amorphous silicon strontium calcium oxide (Si0.74Sr0.14Ca0.12O1.74) / ML-r2SCAN+rVV10 (remark: a learned potential made the glass) / mass density ρm: 2.75 g/cm³